Estimates, from a fitted model

OK so Rb0.2K2.8AlF6 has an ML-estimated shear modulus of 20.2 GPa.
Working with Mo2 O8 Sb1 Ta1? Remember its ML-estimated shear modulus is 85 GPa.